# Values estimated by a neural network for materials that may not exist (not calculations)

Within ML-HSE06, Si vacancy in SiAs4Te8 (F-43m) (remark: further charges may be stable) is found to have a transition level above valence band (0/-1) of 0.30 eV.

Within ML-HSE06, P substituting for Te in CaTl4Te3 (I4/mcm, #140) (remark: further charges may be stable) is found to have a transition level above valence band (0/-1) of 0.00 eV.

B on Pr's site in RbPrZnSe3 (Cmcm) was studied in ML-r2SCAN+rVV10 with HSE06 band edges (remark: further charges may be stable; 4f levels left out), where its transition level above valence band (0/-1) equals 2.15 eV.

Br substituting for Te in NbCu3Te4 (P-43m, #215) was studied in ML-HSE06 (remark: further charges may be stable), where its transition level above valence band (0/-1) equals 1.54 eV.

Within ML-r2SCAN with HSE06 band edges, Nb substituting for Zr in ZrBaO3 (Pm-3m, #221) (remark: further charges may be stable) is found to have a transition level above valence band (0/-1) of 4.31 eV.

Within ML-HSE06, As substituting for Se in GaSe (P-6m2, #187) (remark: further charges may be stable) is found to have a transition level above valence band (0/-1) of 0.11 eV.

N substituting for S in SnCdAg2S4 (Pc, #7) was studied in ML-HSE06 (remark: further charges may be stable), where its transition level above valence band (0/-1) equals 0.68 eV.

A vacant O site in GeO2 (P2_1/c, #14) was studied in ML-r²SCAN (remark: further charges may be stable), where its transition level above valence band (0/-1) equals 3.86 eV.

An O self-interstitial in NdOH (P4/nmm, #129) was studied in ML-r2SCAN with HSE06 band edges (remark: further charges may be stable; 4f levels left out), where its transition level above valence band (0/-1) equals 1.68 eV.

Interstitial C in SrB2C2 (Cmce) was studied in ML-r2SCAN with HSE06 band edges (remark: further charges may be stable), where its transition level above valence band (0/-1) equals 0.83 eV.

Al on Si's site in SiO2 (P3221) was studied in ML-r2SCAN with HSE06 band edges (remark: further charges may be stable), where its transition level above valence band (0/-1) equals 2.35 eV.

Within ML-r2SCAN+rVV10 with HSE06 band edges, N substituting for O in BaO3 (Aea2, #41) (remark: further charges may be stable) is found to have a transition level above valence band (0/-1) of 3.11 eV.

Within ML-r2SCAN with HSE06 band edges, P substituting for S in Pt2LiS4 (P2/m, #10) (remark: further charges may be stable) is found to have a transition level above valence band (0/-1) of 0.66 eV.

Within ML-r2SCAN with HSE06 band edges, Co substituting for Ag in Ag4Cr7TeF22 (Ima2, #46) (remark: further charges may be stable) is found to have a transition level above valence band (0/-1) of 3.03 eV.

Within ML-HSE06, Zr on Tm's site in Tm3B5O12 (Pmna) (remark: further charges may be stable; 4f levels left out) is found to have a transition level above valence band (0/-1) of 6.88 eV.

C substituting for Sb in HfNa8Sb4 (Fd-3m, #227) was studied in ML-r2SCAN+rVV10 with HSE06 band edges (remark: further charges may be stable), where its transition level above valence band (0/-1) equals 0.99 eV.

Sc substituting for Al in Al2O3 (R-3c, #167) was studied in ML-r²SCAN (remark: further charges may be stable), where its transition level above valence band (0/-1) equals 7.12 eV.

Within ML-r2SCAN with HSE06 band edges, N substituting for S in Be2Sr2O2SeS (P3m1, #156) (remark: further charges may be stable) is found to have a transition level above valence band (0/-1) of 1.05 eV.

As substituting for S in HfS3 (Cmcm, #63) was studied in ML-r2SCAN+rVV10 with HSE06 band edges (remark: further charges may be stable), where its transition level above valence band (0/-1) equals 1.21 eV.

Within ML-HSE06, As on Ge's site in Ba5Ge2N6 (P212121) (remark: further charges may be stable) is found to have a transition level above valence band (0/-1) of 2.23 eV.

Se vacancy in YCuOSe (P4/nmm) was studied in ML-HSE06 (remark: further charges may be stable), where its transition level above valence band (0/-1) equals 2.14 eV.

Zn substituting for Cu in BeCu3O4 (P4_2/mmc, #131) was studied in ML-r2SCAN with HSE06 band edges (remark: further charges may be stable), where its transition level above valence band (0/-1) equals 2.00 eV.

Within ML-r2SCAN with HSE06 band edges, Mg substituting for Dy in C-type Dy2O3 (remark: further charges may be stable; 4f levels left out) is found to have a transition level above valence band (0/-1) of 1.16 eV.

A Mg-on-Ga antisite defect in HfGa2MgN4 (I-42m, #121) was studied in ML-DD-RSH-CAM (remark: further charges may be stable), where its transition level above valence band (0/-1) equals 0.82 eV.

Within ML-r2SCAN with HSE06 band edges, Nb substituting for Hf in HfCuAgS3 (Cmcm, #63) (remark: further charges may be stable) is found to have a transition level above valence band (0/-1) of 1.20 eV.

Within ML-DD-RSH-CAM, Te substituting for S in SiS2 (I-42d, #122) (remark: further charges may be stable) is found to have a transition level above valence band (0/-1) of 4.06 eV.

Fe substituting for vanadium in VAg3Se3S (R3m, #160) was studied in ML-r2SCAN+rVV10 with HSE06 band edges (remark: further charges may be stable), where its transition level above valence band (0/-1) equals 0.50 eV.

Si substituting for Sc in Bi2ScRb3 (Ibam, #72) was studied in ML-r2SCAN+rVV10 with HSE06 band edges (remark: further charges may be stable), where its transition level above valence band (0/-1) equals 0.90 eV.

A vacant Te site in InScTe3 (Pnma, #62) was studied in ML-HSE06 (remark: further charges may be stable), where its transition level above valence band (0/-1) equals 1.04 eV.

S on F's site in YRhF6 (R-3) was studied in ML-r2SCAN with HSE06 band edges (remark: further charges may be stable), where its transition level above valence band (0/-1) equals 3.29 eV.

Within ML-HSE06, O substituting for P in ZnP2 (P4_32_12, #96) (remark: further charges may be stable) is found to have a transition level above valence band (0/-1) of 1.31 eV.

Within ML-r2SCAN+rVV10 with HSE06 band edges, B on Sn's site in Cu2MgSnTe4 (I-42m) (remark: further charges may be stable) is found to have a transition level above valence band (0/-1) of 0.03 eV.